The following values are all machine-learning estimates of the named functional's results, rather than calculations or measurements. Some random noise has been added.

Modelling Cr at a site normally held by Si with Ge substituting for Si as its nearest neighbour in Si (Fd-3m) with ML-predicted HSE06, one finds that the pair binding strength (energy by which the neutral pair lies below its separate neutral constituents) is 0.40 eV.
Our ML-predicted r2SCAN estimate of the segregation energy (final minus initial energy as the dopant leaves the semiconductor interior for the best interface site) for the Al interstitial at the interface between Pd5B2 and Si(001) (remark: an idealized interface) is -3.29 eV.
Estimated defect-pair binding energy for the nearest-neighbour pair of the Cu_Al substitutional defect and substitutional Fe on the Al site in Al2O3 (R-3c) (remark: all defects neutral) (ML-predicted HSE06): about 0.52 eV.
When Sc at an interstitial site at the interface between Ti2Ga3 (relaxed from COD 1522704) and Si(001) (remark: an idealized interface) is treated with ML-predicted r2SCAN, the interfacial segregation energy is -1.94 eV.
Property: pair binding strength (energy by which the neutral pair lies below its separate neutral constituents); system: a pair of adjacent defects in ZnSe comprising interstitial Pt and substitutional Si on the Zn site; ML-predicted HSE06 value: 1.7 eV.
What does ML-predicted HSE06 give for the association energy (energy released on pairing, with all species neutral) of an empty S lattice site adjacent to the Cr-on-Mo substitution in bulk 2H-MoS2? 1.1 eV.
Based on ML-predicted r2SCAN+rVV10, the separation energy per unit area (after relaxation, impurity kept on the side that minimizes the energy) for the Pt(111)/rutile-type GeO2(101) interface after the addition of H at an areal density of 13.0 nm^-2 (remark: this method failed a lab check: a work of adhesion's change between two substrates) is estimated at 0.54 J/m2.
Using ML-predicted r2SCAN, we find that the segregation energy (negative when the best interface site is more stable than a site inside the semiconductor) for substitutional In on the Si site at the Hf5Si3/Si(111) interface (remark: an idealized interface) is -0.8 eV.
Density functional theory with ML-predicted HSE06 puts the complex binding energy (sum of the two neutral formation energies minus that of the neutral pair) for a complex of the Cr-on-Ge substitution and one Cr atom in place of a host Ge atom at nearest-neighbour separation in Ge at 2.1 eV.
ML-predicted r2SCAN puts the bulk-to-interface transfer energy (dopant energy at the best interface site minus that in the semiconductor) for the Be-on-Si substitution at the amorphous Sc2O3/Si3Ge(001) interface (remark: an idealized interface; a learned potential made the glass) at about -0.82 eV.
If you need the work of separation (relaxed separated slabs minus the joined interface, per unit area, with the impurity on its preferred side) for the interface between Fe(110) and Sn-ended 211 MAX-type Zr2SnC(0001) containing 7.3 N atoms per square nanometre (remark: this method has passed no lab check, and failed one on pairs that react), ML-predicted r2SCAN+rVV10 gives 1.4 J/m2.
Applied to a complex of Pt occupying one Hf site and Ti at an interstitial site at nearest-neighbour separation in HfSiO4 (I41/amd), ML-predicted HSE06 gives the neutral binding energy (referenced to the two isolated neutral defects, positive if pairing is favoured) as 9.01 eV.
[ML-predicted r2SCAN] The segregation energy (negative when the best interface site is more stable than a site inside the semiconductor) for the SrGe/Si(110) interface with an extra Mn atom between lattice sites (remark: an idealized interface) is -2.0 eV.
Property: relaxed adhesion energy (work per area to split the interface, minimized over which surface keeps the impurity); system: the Sc(0001)/TiSi-ended Mn5Si3-type Ti5Si3(0001) stack with 10.5 atoms of Al per square nanometre between the layers (remark: not checked against measurements); ML-predicted r2SCAN value: 2.53 J/m2.
Note on Ca(001) deposited over 10.6 Mn atoms per square nanometre on B-ended aluminium diboride-type ZrB2(0001) (remark: this method has passed no lab check, and failed one on pairs that react): relaxed separation energy per unit area with ML-predicted r2SCAN+rVV10 is 2.8 J/m2.
